Machine-learning estimates, not calculations

We ran surrogate r²SCAN+rVV10 on cubic Fe (100) on a cubic KCl (110) substrate (remark: this method failed a lab check: work of separation) and found that its work per unit area to separate the interface into two free surfaces is 0.35 J/m^2. When cubic YP (100) on a tetragonal Ba$_{2}$ZnN$_{2}$ (110) substrate is calculated with surrogate r²SCAN+rVV10 (remark: this method failed a lab check: work of separation), the work per unit area to separate the interface into two free surfaces is 0.97 J/m^2. When tetragonal Si$_{3}$Ge (112) [diamond structure (110)] on a cubic CdF$_{2}$ (110) substrate is calculated with surrogate r²SCAN+rVV10, the work per unit area to separate the interface into two free surfaces is 2.04 J/m^2. When α-Ga (001) on an orthorhombic IrGe (001) substrate is calculated with surrogate r²SCAN+rVV10, the work per unit area to separate the interface into two free surfaces is 2.19 J/m^2. When tetragonal Cu$_{2}$ZnGeSe$_{4}$ (103) on a foordite SnNb$_{2}$O$_{6}$ (100) substrate is calculated with surrogate r²SCAN+rVV10, the work per unit area to separate the interface into two free surfaces is 0.38 J/m^2. We ran surrogate r²SCAN+rVV10 on tetragonal Cu$_{2}$S (101) on a B1 LiF (100) substrate and found that its work per unit area to separate the interface into two free surfaces is 0.17 J/m^2. We ran surrogate r²SCAN+rVV10 on body-centered cubic Mo (110) on an orthorhombic Ni$_{2}$Si (101) substrate and found that its work per unit area to separate the interface into two free surfaces is 4.6 J/m^2. We ran surrogate r²SCAN+rVV10 on orthorhombic FeAl$_{6}$ (111) on a cubic BaTe (100) substrate (remark: this method failed a lab check: work of separation) and found that its work per unit area to separate the interface into two free surfaces is 0.73 J/m^2. We ran surrogate r²SCAN+rVV10 on hexagonal NiSb (10$\bar{1}$0) on a pyroxene-type BiGaO$_{3}$ (100) substrate (remark: this method failed a lab check: work of separation) and found that its work per unit area to separate the interface into two free surfaces is 0.66 J/m^2. When cubic HfB$_{12}$ (111) on a cubic RuTe$_{2}$ (111) substrate is calculated with surrogate r²SCAN+rVV10 (remark: this method failed a lab check: work of separation), the work per unit area to separate the interface into two free surfaces is 2.56 J/m^2. When hexagonal MoC (11$\bar{2}$0) on a rhombohedral B (01$\bar{1}$2) substrate is calculated with surrogate r²SCAN+rVV10 (remark: this method failed a lab check: work of separation), the work per unit area to separate the interface into two free surfaces is 4.45 J/m^2. When the interface between Fe (110) and YOF (0001) (rhombohedral oxyfluoride structure) is calculated with surrogate r²SCAN+rVV10 (remark: this method failed a lab check: a work of adhesion's change between two substrates), the reversible work per unit area to separate the interface into two free surfaces is 0.63 J/m^2. We ran surrogate r²SCAN+rVV10 on Cmcm HfSi2(021) on Pm-3m MgAu(111) and found that its work per unit area to separate the interface into two free surfaces is 1.99 J/m^2. When P63/mmc Zr(10-11) on Pmmn RuB2(001) is calculated with surrogate r²SCAN+rVV10, the work per unit area to separate the interface into two free surfaces is 5.12 J/m^2. When Fm-3m ThGe(100) on P63/mmc AlTi4N3(0001) is calculated with surrogate r²SCAN+rVV10, the work per unit area to separate the interface into two free surfaces is 3.1 J/m^2. We ran surrogate r²SCAN+rVV10 on P-421c Pd4S(100) on F-43m SiC(111)B (remark: this method failed a lab check: work of separation) and found that its work per unit area to separate the interface into two free surfaces is 3.7 J/m^2.